Machine-learning estimates, not calculations

Q: What does ML-HSE06 give for a Sc–Ga defect pair (Sc<sub>Si</sub>–Ga<sub>C</sub>) in 4H-silicon carbide (space group No. 186)?
A: The association energy (positive means attraction) for neutral defects is 1.26 eV.

Task: estimate the ML-estimated r2SCAN result for N interstitial migration in monoclinic hafnium oxide (space group No. 14) (q = +3).
Answer: migration barrier 1.55 eV